Rough figures, taken from calculations and perturbed at random

approximate r2SCAN predicts that diffusing Li interstitials [+1] in HfO2 (polar orthorhombic) has an activation energy for migration (along [0 0 1]) of 1.36 eV.